Q: What does ML-DFT-HSE06 give for Ba3Cr2NbO9 in Ama2?
A: The predicted band gap is 1.19 eV.

Task: estimate the ML-DFT-HSE06 result for ZnMnO2 in P42/mmc, no. 131.
Answer: predicted band gap 1.83 eV

Task: estimate the ML-DFT-HSE06 result for Li4Mg(SeCN)6 in P-31c.
Answer: predicted band gap 4.02 eV

Q: What does ML-DFT-HSE06 give for PtMn3P2O9 in P3c1, no. 158?
A: The predicted band gap is 2.46 eV.

Q: What does ML-DFT-HSE06 give for Tl2Cr2FeNiGe2O10 in P4mm, no. 99?
A: The predicted band gap is 2.95 eV.

Q: What does ML-DFT-HSE06 give for Ba2PtAg2 in C2/m, no. 12?
A: The predicted band gap is 0.00 eV.

Task: estimate the ML-DFT-HSE06 result for InMoOF2 in P4/mmm.
Answer: predicted band gap 0.81 eV

Task: estimate the ML-DFT-HSE06 result for K7Mg7InTe24As8 in P21/c, no. 14.
Answer: predicted band gap 1.53 eV

Q: What does ML-HSE06+D3 give for Ni2OCl2 in C2/m, no. 12?
A: The predicted band gap is 4.07 eV.

Q: What does ML-DFT-HSE06 give for Sc6MoPb3S14 in C2/c, no. 15?
A: The predicted band gap is 1.05 eV.

Q: What does ML-DFT-HSE06 give for La5YSb6 in Cmce, no. 64?
A: The predicted band gap is 0.00 eV.

Task: estimate the ML-DD-RSH-CAM with spin-orbit coupling result for ordered Mg0.25Zn0.75O in Cm, no. 8.
Answer: predicted band gap 4.70 eV

Task: estimate the ML-DFT-HSE06 result for Ca(SSeN)2·2H2O in Pnma, no. 62.
Answer: predicted band gap 3.22 eV

Task: estimate the ML-DD-RSH-CAM result for magnesium titanium trioxide in Cmme, no. 67.
Answer: predicted band gap 7.29 eV

Task: estimate the ML-DFT-HSE06 result for VScRuO6 in P-31c, no. 163.
Answer: predicted band gap 1.07 eV

Q: What does ML-DFT-HSE06 give for Na4FeInO6 in C2?
A: The predicted band gap is 2.37 eV.